KMn3TlC2O15 in C2/c was studied in ML-DFT-HSE06, where its estimated band gap equals 2.5 eV.

The neutral V$_\text{Ba}$ defect in tetragonal Ba$_4$Sb$_2$Se in I$\bar{4}$2d (barium-rich environment) was studied in ML-r2SCAN+rVV10, where its formation energy equals 3.9 eV.

Within ML-DFT-HSE06, orthorhombic TiSnO$_4$ in Pmn2$_1$ is found to have an electronic permittivity of 4.8.

Within ML-DFT (LDA), hexagonal Pu$_2$Hf$_7$BN$_4$ in P6$_3$mc is found to have a shear modulus of 107 GPa.

Within ML-DFT-r2SCAN, the (2 1 0) face of cubic NbRu$_3$ in Pm$\bar{3}$m is found to have a work function of 4.4 eV.

Within ML-DFT-r2SCAN, hexagonal KC$_6$ in P6/mmm is found to have a phonon-limited resistivity at 300 K of 8 μΩ cm.

The (11-20) surface of Y3AsN in P63/mmc was studied in ML-DFT-r2SCAN, where its work function equals 3.0 eV.

trigonal Y$_2$Tl$_3$Cu$_5$O$_8$ in P$\bar{3}$1m was studied in ML-r2SCAN+U, where its estimated band gap equals 1.6 eV.

GdSi on AlGaN2(10-10) was studied in ML-DFT-r2SCAN, where its interface energy equals 0.8 J/m².

Within ML-r2SCAN+rVV10, amorphous Si56Fe21Ta14Y9 oxynitride with 39% N (remark: a learned potential made the glass) is found to have a density of 4.5 g/cm³.

Within ML-DFT-HSE06, monoclinic Ni$_5$Te$_8$ in C2/m is found to have an estimated band gap of 0.0 eV.

non-crystalline Ge$_{31}$Se$_{49}$Te$_{20}$ was studied in ML-r2SCAN+rVV10 (remark: a learned potential made the glass), where its formation energy equals -0.1 eV/atom.

non-crystalline Si$_{48}$B$_{27}$Co$_{25}$ was studied in ML-DFT-r2SCAN (remark: a learned potential made the glass), where its density equals 4.9 g/cm³.

Within ML-r2SCAN+rVV10, the neutral V$_\text{S}$ defect in orthorhombic CsGd$_2$CuTeS$_3$ in Cmcm (sulfur-rich environment) is found to have a formation energy of 4.5 eV.

a Be$_{0.8}$B$_{0.2}$O$_{1.1}$/GaN stack was studied in ML-r2SCAN with hybrid band edges (remark: a learned potential made the glass; this method failed a lab check), where its electron barrier equals 3.5 eV.

Within an ML model of the study of adsorption in HSE06 (starting from r2SCAN's structures), the (2 1 0) face of monoclinic La$_6$As$_2$N in P2$_1$/c is found to have an adsorption energy of H by HSE06 of -1.1 eV.